Note: every value here is a machine-learned estimate of the named method's result; none was calculated or measured. Some random noise has been added.

In the case of the complex formed by a substitutional Y impurity and a substitutional N impurity in Si-I, the pairing energy (positive = bound) for neutral defects from estimated HSE is 3.2 eV.
For a substitutional bismuth impurity adjacent to a substitutional calcium impurity in diamond-cubic germanium (Fd-3m), the complex binding energy for neutral defects (positive means attraction) at the estimated HSE level of theory is 2.0 eV.
Based on estimated HSE, the binding energy (positive if they attract) (between neutral defects) for Li on Si's site next to interstitial Ti in diamond cubic Si (Fd-3m) is estimated at 2.39 eV.
The estimated HSE functional places the neutral-interstitial binding energy for the In4V complex in Si after capturing an interstitial scandium atom at 1.8 eV.
Within the estimated HSE approximation, the full dissociation energy (cost of separating the cluster into a vacancy and individual dopants, all neutral) for a dopant-vacancy complex of composition Sb3BiV in diamond cubic Si (Fd-3m) takes the value 6.4 eV.
The estimated HSE prediction for the pair binding energy (> 0 is attractive) for neutral pair from neutral constituents of Br on Si's site next to Mg on Ge's site in zinc-blende SiGe (F-43m, an ordered alloy) is 2.9 eV.
Applied to a cluster of three Sb substituted next to a vacancy in diamond cubic Si (Fd-3m) after capturing hydrogen at an interstitial site, estimated HSE gives the incremental binding energy (separate cluster and interstitial minus the combined complex, all neutral) as 2.8 eV.
Estimated HSE predicts the association energy (neutral defects, > 0 is attractive) for a Ru–Bi defect pair (Ru_{i}–Bi_{Si}) in Si to be about 0.33 eV.
Checked the estimated HSE total binding energy (energy released on assembling the neutral cluster from isolated neutral defects) for a cluster of two P and two Be substituted next to a vacancy in elemental silicon-I and got about 6.5 eV.
This section concerns the molybdenum interstitial neighboring substitutional calcium (Mo<sub>i</sub>–Ca<sub>Ge</sub>) in Ge, whose pair binding energy (neutral defects, positive = bound) in estimated HSE is about 2.17 eV.
In the case of a Zn–Zn defect pair (Zn_Ge–Zn_i) in zinc-blende Si0.5Ge0.5 (modeled as an ordered alloy), the binding energy of the complex (neutral pair from neutral constituents, positive means attraction) from estimated HSE is 2.1 eV.
Estimated HSE association energy for neutral pair from neutral constituents (positive if bound) for the sodium–platinum complex (Na_i–Pt_Si) in Si: 1.5 eV.
For a defect pair of a C interstitial and a Fe substitutional (C_{i}–Fe_{Si}) in elemental silicon, the association energy for neutral pair from neutral constituents (positive means attraction) at the estimated HSE level of theory is 1.8 eV.
What does estimated HSE give for the binding energy Eb (neutral pair from neutral constituents, positive means attraction) of an Ag–P defect pair (Ag_Si–P_Si) in zincblende Si0.5Ge0.5 (compositionally ordered alloy)? 1.03 eV.
The estimated HSE value of the total cluster binding energy for a single GaMgV defect in germanium (Ge) (remark: all defects neutral) is 2.5 eV.
